ML estimates for materials that may not exist.

Within ML-r2SCAN+rVV10, As and Se on each other's sites in As2Se3 [P21/m] (charge: 0) is found to have a defect formation energy E_form of a closely spaced antisite pair of 1.14 eV.
The K_Bi + Bi_K antisite pair in potassium bismuth molybdenum oxide KBiMo4O14 [I4] (charge: 0) was studied in ML-r2SCAN meta-GGA, where its defect formation energy E_form of a closely spaced antisite pair equals 0.70 eV.
Co and Ge on each other's sites in CaCoGe [P4/nmm] (charge: 0) was studied in ML-r2SCAN+rVV10, where its defect formation energy E_form of a closely spaced antisite pair equals 2.65 eV.
Within ML-r2SCAN meta-GGA, the Cu_Ti + Ti_Cu antisite pair in intermetallic TiCu2 [Cmcm] (charge: 0) is found to have a defect formation energy E_form of a closely spaced antisite pair of 1.36 eV.
Ba and Lu on each other's sites in BaLu2O4 [Pnma] (charge: 0) was studied in ML-r2SCAN meta-GGA, where its defect formation energy E_form of a closely spaced antisite pair equals 2.66 eV.
In and Ca on each other's sites in Ca2In [P63/mmc] (charge: 0) was studied in ML-r2SCAN meta-GGA, where its defect formation energy E_form of a closely spaced antisite pair equals 1.71 eV.
Within ML-r2SCAN meta-GGA, O and Se on each other's sites in Dy2O2Se [P-3m1] (charge: 0) is found to have a defect formation energy E_form of a closely spaced antisite pair of 3.94 eV.
Within ML-r2SCAN meta-GGA, the As–V antisite pair in vanadium arsenide VAs [P-6m2] (charge: 0) is found to have a defect formation energy E_form of a closely spaced antisite pair of 6.29 eV.
The Pd_Te + Te_Pd antisite pair in lanthanum palladium telluride LaPdTe2 [P4/nmm] (charge: 0) was studied in ML-r2SCAN+rVV10, where its defect formation energy E_form of a closely spaced antisite pair equals 2.31 eV.
Within ML-r2SCAN meta-GGA, the Sc_Zr + Zr_Sc antisite pair in intermetallic ScZr4Ru5 [P4/mmm] (charge: 0) is found to have a defect formation energy E_form of a closely spaced antisite pair of 0.02 eV.
The Ti_C + C_Ti antisite pair in titanium carbide Ti13C12 [R-3] (charge: 0) was studied in ML-r2SCAN meta-GGA, where its defect formation energy E_form of a closely spaced antisite pair equals 9.56 eV.
The Cd_Zn + Zn_Cd antisite pair in CdZn2Si2O7·H2O [Aea2] (charge: 0) was studied in ML-r2SCAN meta-GGA, where its defect formation energy E_form of a closely spaced antisite pair equals 0.65 eV.